Estimates for ideal, clean interfaces

crystal & theory & remark & result \\
\hline
Cu$_{2}$ZnSnSe$_{4}$ (100) [I$\bar{4}$] with a SrSnO$_{3}$ (010) [Pnma] overlayer & ML-predicted r2SCAN+rVV10 & - & work of interfacial separation 0.46 J m-2 \\
Cu(111) on TiSi2(111) (C54 structure) & ML-predicted r2SCAN+rVV10 & this method has passed no lab check, and failed one on pairs that react & work of separation (WoS) 2.81 J m-2 \\
Ru$_{5}$Si$_{3}$ (010) [Pbam] with a CoSi$_{2}$ (111) [Fm$\bar{3}$m] overlayer & ML-predicted r2SCAN+rVV10 & - & work of interfacial separation 3.72 J m-2 \\
Li$_{2}$PdO$_{2}$ (001) [Immm] with a ZrTe$_{2}$ (0001) [P$\bar{3}$m1] overlayer & ML-predicted r2SCAN+rVV10 & this method failed a lab check: work of separation & work of interfacial separation 0.34 J m-2 \\